Si0.55Ta0.45O1.067N0.772 glass; ML-r2SCAN (remark: a learned potential made the glass); static dielectric constant 12.1
amorphous Si73P15Sr8Zr4 oxide; ML-r2SCAN (remark: a learned potential made the glass); static dielectric constant 4.96
(Ga2O3)0.235(HfO2)0.444(SnO2)0.321 glass; ML-r2SCAN (remark: a learned potential made the glass); static dielectric constant 14.8
amorphous Hf74W26 oxynitride with 50% N; ML-r2SCAN (remark: a learned potential made the glass); static dielectric constant 23.3
amorphous Hf79Ni13Si8 oxynitride with 50% N; ML-r2SCAN (remark: a learned potential made the glass); static dielectric constant 22.8
(SnO2)0.632(GeO2)0.316(In2O3)0.053 glass; ML-r2SCAN (remark: a learned potential made the glass); static dielectric constant 13.0
(TiO2)0.649(HfO2)0.32(Nb2O5)0.031 glass; ML-r2SCAN (remark: a learned potential made the glass); static dielectric constant 26.0
Zr6As40Sb33Te21 glass (at.%); ML-r2SCAN (remark: a learned potential made the glass); static dielectric constant 33.8